Calculated results with some random noise added

We ran approximate DFT-HSE06 on the V_In-Zn_Ga complex in monoclinic InGaZnO₄ (P2/m) (alloy with ordered site occupancy) (remark: Zn_Ga–v_In(-4) can rearrange into a lower defect; Zn_Ga–v_In(-4) may not be converged; Zn_Ga–v_In can rearrange into a lower defect) and found that its E_CBM - E(3−/4−) is 1.21 eV.
We ran approximate DFT-HSE06 on C on O's site next to Sn on Si's site in α-quartz SiO2 (P3221) (remark: C_O–Sn_Si(-2) has rearranged away from the named sites) and found that its E_CBM - E(−/2−) is 1.78 eV.
We ran approximate DFT-HSE06 on the Ti_Si-Cl_C complex in 4H-SiC (P6₃mc) and found that its E_CBM - E(3+/2+) is 1.11 eV.
When the Ge_Al-C_O complex in α-Al₂O₃ (R3̄c) is calculated with approximate DFT-HSE06, the E_CBM - E(+/0) is 5.85 eV.